These calculated values have been blurred a little, so none is exact

A nearest-neighbor pair of a vacancy on the silicon site and a S_C substitution in 4H-SiC was studied in approximate HSE06 (remark: S_C–v_Si can rearrange into a lower defect; v_Si can rearrange into a lower defect), where its fixed-charge binding energy (q = -1) equals 5.22 eV.
Within approximate HSE06, the C_O-C_O pair in monoclinic HfO2 (space group P21/c) (remark: a level of C_O–C_O may be missing) is found to have a fixed-charge binding energy for C_O(+1) + C_O(+1) → C_O–C_O(+2) of 6.24 eV.
Interstitial Li directly beside Al on the Si sublattice in silicon was studied in approximate HSE06, where its binding energy (positive if they attract) (between neutral defects) equals 1.38 eV.
Within approximate HSE06, an extra H atom between lattice sites next to a single Y atom replacing Al in α-Al2O3 is found to have an equilibrium binding energy at the valence band's top of 0.07 eV.
B on Si's site next to Sn on Si's site in alpha-quartz SiO2 (space group P3221) was studied in approximate HSE06 (remark: the host may rearrange around B_Si–Sn_Si(-3); B_Si–Sn_Si(-3) may not be converged), where its defect-pair binding energy for B_Si(-1) + Sn_Si(-1) + e⁻ → B_Si–Sn_Si(-3) equals 0.66 eV.